Estimates for ideal, clean interfaces

P6/mmm LaGa2(10-12) on P-62m TaN(11-20) by estimated r2SCAN+rVV10 -> work of interfacial separation 2.17 J/m²
Fm-3m Cu(100)/Pnma SrV2O6(100) interface by estimated r2SCAN+rVV10 (remark: this method failed a lab check: work of separation) -> work of interfacial separation 0.57 J/m²
F-43m NbFeSb(110)/Fmmm Rb2P3(111) interface by estimated r2SCAN+rVV10 -> work of interfacial separation 1.33 J/m²
Fm-3m Ni(111)/P-3m1 SrMg2As2(0001) interface by estimated r2SCAN+rVV10 (remark: this method failed a lab check: work of separation) -> work of interfacial separation 1.66 J/m²
Pm-3m HfIr3(111)/I4/mmm NbPd3(112) interface by estimated r2SCAN+rVV10 -> work of interfacial separation 5.3 J/m²
Pnma CaZrO3(010) on P-43m Cu3TaSe4(100) by estimated r2SCAN+rVV10 -> work of interfacial separation 1.03 J/m²
Fm-3m InTe(110) on Fm-3m PtIn2(110) by estimated r2SCAN+rVV10 -> work of interfacial separation 1.4 J/m²
P4/mbm Nb3Si2(111)/Cmcm ScGe2(010) interface by estimated r2SCAN+rVV10 -> work of interfacial separation 3.36 J/m²
C2/m TaTe2(20-1)/P6/mmm ZrB2(0001) interface by estimated r2SCAN+rVV10 -> work of interfacial separation 2.13 J/m²
P6_3/mmc RhTe(10-10)/I-42d MgSiAs2(101) interface by estimated r2SCAN+rVV10 (remark: this method failed a lab check: work of separation) -> work of interfacial separation 0.93 J/m²
C2/m TaSb2(001) on Fd-3m YRh2(100) by estimated r2SCAN+rVV10 -> work of interfacial separation 3.55 J/m²
P-3m1 SnSe2(0001)/F-43m AlAs(110) interface by estimated r2SCAN+rVV10 -> work of interfacial separation 0.41 J/m²
Mo(110)–MoO3(100) (molybdite structure) interface by estimated r2SCAN+rVV10 (remark: this method failed a lab check: a work of adhesion's change between two substrates) -> work of separation (WoS) 2.45 J/m²
Pm-3m Ti3AlN(110)/C2/m CuAl(001) interface by estimated r2SCAN+rVV10 -> work of interfacial separation 3.95 J/m²
I4_1/amd BaCu2O2(001)/I4/mmm Ba3In2O6(001) interface by estimated r2SCAN+rVV10 -> work of interfacial separation 1.68 J/m²
Immm Ti3B4(001)/Fd-3m NdMg2(111) interface by estimated r2SCAN+rVV10 -> work of interfacial separation 2.16 J/m²
C2/c Pd5B2(100)/Fd-3m YIr2(110) interface by estimated r2SCAN+rVV10 -> work of interfacial separation 3.77 J/m²
P4/nmm NdSF(001)/Pbca ZnSb(100) interface by estimated r2SCAN+rVV10 -> work of interfacial separation 0.52 J/m²
P4/mmm BaNb4O6(100)/R-3m PtCoO2(01-12) interface by estimated r2SCAN+rVV10 -> work of interfacial separation 3.09 J/m²
Im-3m Na(100) on Pmmn Cu3Sn(021) by estimated r2SCAN+rVV10 -> work of interfacial separation 1.26 J/m²
Pm-3m ZrRu(111) on Fm-3m Th(111) by estimated r2SCAN+rVV10 -> work of interfacial separation 3.9 J/m²
Fd-3m PrPt2(111)/P-3m1 CaMg2As2(0001) interface by estimated r2SCAN+rVV10 (remark: this method failed a lab check: work of separation) -> work of interfacial separation 1.77 J/m²
Au(111)–Pd2Si(0001) (Fe2P structure) interface by estimated r2SCAN+rVV10 (remark: this method has passed no lab check, and failed one on pairs that react) -> work of separation (WoS) 2.34 J/m²
Cmcm HfSi2(021)/Pm-3m KTaO3(110) interface by estimated r2SCAN+rVV10 (remark: this method failed a lab check: work of separation) -> work of interfacial separation 1.14 J/m²
P6/mmm LaCu2(10-11) on Cmcm Ca3VN3(001) by estimated r2SCAN+rVV10 (remark: this method failed a lab check: work of separation) -> work of interfacial separation 1.59 J/m²
Pm-3m ScRh3(100) on Pm-3m ScPt3(100) by estimated r2SCAN+rVV10 -> work of interfacial separation 5.23 J/m²
P4/mmm MnPt(101) on Pm-3m ScRh3(111) by estimated r2SCAN+rVV10 -> work of interfacial separation 4.29 J/m²
Fd-3m LaRu2(111)/Fm-3m ScB12(111) interface by estimated r2SCAN+rVV10 -> work of interfacial separation 4.87 J/m²
P4/mmm TiAlN2(001) [rock salt (100)] on Pnma Ru2Si(001) by estimated r2SCAN+rVV10 -> work of interfacial separation 3.58 J/m²
Amm2 KNbO3(100)/P-43m Cu3TaSe4(100) interface by estimated r2SCAN+rVV10 -> work of interfacial separation 0.61 J/m²
Pm-3m NbO(100) on P63/mmc Zr3Al3C5(0001) by estimated r2SCAN+rVV10 -> work of interfacial separation 3.2 J/m²
P4/mmm TaRu(101)/P6_322 Ni3N(10-11) interface by estimated r2SCAN+rVV10 -> work of interfacial separation 4.69 J/m²